This document contains no calculations or measurements, only machine-learned estimates of what each named method would give. Some random noise has been added.

Question: For the Fe(110)/Co-terminated CoSi(111) (FeSi structure) boundary decorated with 9.0 carbon atoms per square nanometre (remark: this method has passed no lab check, and failed one on pairs that react), what is the interfacial work of separation in ML-predicted r²SCAN+rVV10? Answer: about 2.4 J/m^2.
As for Ag(001) on ZrO2(001) (tetragonal zirconia structure) with 10.8 atoms/nm² of boron between them (remark: not checked against measurements), the work of separation with ML-predicted r²SCAN comes out at 0.95 J/m^2.
Note on a layer of CuPd(110) on a substrate of In2O3(110) (bixbyite structure) with 1/4 ML of nitrogen sandwiched between them (remark: this method failed a lab check: a work of adhesion's change between two substrates): interfacial work of separation with ML-predicted r²SCAN+rVV10 is 1.13 J/m^2.
The work of separation (relaxed, with the impurity staying on whichever surface gives the lower energy) for Pt(001)/Re-terminated ReB2(0001) (rhenium diboride structure) with 13.8 atoms/nm² of boron between film and substrate (remark: not checked against measurements), according to ML-predicted r²SCAN, is 4.13 J/m^2.
Our ML-predicted r²SCAN+rVV10 estimate of the work of separation (relaxed separated slabs minus the joined interface, per unit area, with the impurity on its preferred side) for the interface between Tl(0001) and Zr-terminated Zr2SnC(0001) (211 MAX structure) containing 1.14 ML of oxygen (remark: this method has passed no lab check, and failed one on pairs that react) is 0.8 J/m^2.
Question: For Pd2Si(10-11) (Fe2P structure) coated with Ag(111), with oxygen at a dose of 3.5e14 cm^-2 at the boundary (remark: not checked against measurements), what is the interfacial work of separation (both surfaces relaxed, impurity retained by the one that binds it more strongly) in ML-predicted r²SCAN? Answer: 1.28 J/m^2.
Property: work of separation after relaxation; system: CuZn(110) deposited over oxygen at 0.25 monolayer coverage on Ni2B(101) (CuAl2 structure) (remark: not checked against measurements); ML-predicted r²SCAN value: 2.0 J/m^2.
The ML-predicted r²SCAN number for the work of adhesion (energy per area to part the interface into relaxed surfaces, leaving the impurity where the energy is lower) of CaTiO3(001) (orthorhombic perovskite structure) covered first with fluorine at 12.1 atoms per nm² and then with Ga(010) (remark: not checked against measurements) is 1.09 J/m^2.
What does ML-predicted r²SCAN+rVV10 give for the work of adhesion (energy per area to part the interface into relaxed surfaces, leaving the impurity where the energy is lower) of Pt(001) in contact with Sr-terminated SrHfO3(101) (orthorhombic perovskite structure) across an interface containing sulfur at 1/3 monolayer coverage (remark: this method failed a lab check: a work of adhesion's change between two substrates)? 0.8 J/m^2.
Going by ML-predicted r²SCAN, the work of separation for Cr(110) deposited over manganese at a dose of 1.7e14 cm^-2 on NbN(001) (rock salt structure) (remark: not checked against measurements) should be about 2.89 J/m^2.
Checked the ML-predicted r²SCAN interfacial work of separation (both surfaces relaxed, impurity retained by the one that binds it more strongly) for the Mo(110)/Pd-terminated PdCoO2(0001) (delafossite structure) stack with 13.1 atoms of chlorine per square nanometre between the layers (remark: not checked against measurements) and got 1.9 J/m^2.
Within the ML-predicted r²SCAN+rVV10 approximation, the film-substrate work of separation (including relaxation, with the impurity remaining on the surface where it is more stable) for ZrSi2(001) (C49 structure) coated with In(101), with 6.4 atoms of fluorine per square nanometre at the boundary (remark: this method has passed no lab check, and failed one on pairs that react) takes the value about 0.8 J/m^2.
Result for Pd(001) on Y2O3(110) (bixbyite structure) with sulfur at 0.60 monolayer coverage trapped beneath the film (remark: not checked against measurements), ML-predicted r²SCAN level, work of separation (relaxed separated slabs minus the joined interface, per unit area, with the impurity on its preferred side): 0.5 J/m^2.
Next is Ag(111) bonded to MoSi2(001) (molybdenum disilicide structure) with 1.2e15 oxygen atoms per square centimetre in between (remark: not checked against measurements), where ML-predicted r²SCAN puts the work of adhesion (energy per area to part the interface into relaxed surfaces, leaving the impurity where the energy is lower) at 0.2 J/m^2.
With exchange and correlation described by ML-predicted r²SCAN, the work of separation (relaxed, with the impurity staying on whichever surface gives the lower energy) for the Pd(001)/TiO2(110) (rutile structure) boundary decorated with carbon impurities at 1.0e15 cm⁻² (remark: not checked against measurements) is about 0.56 J/m^2.
Method: ML-predicted r²SCAN+rVV10; property: relaxed separation work (lower of the values for leaving the impurity on the film or on the substrate); structure: Au(001) on CoSi(110) (FeSi structure) with 1.2e15 oxygen atoms per square centimetre between them (remark: this method has passed no lab check, and failed one on pairs that react); value: 1.0 J/m^2.
ML-predicted r²SCAN work of adhesion (energy per area to part the interface into relaxed surfaces, leaving the impurity where the energy is lower) for MgO(110) (rock salt structure) coated with K(110), with 1.1e15 atoms/cm² of fluorine at the boundary (remark: not checked against measurements): 0.9 J/m^2.
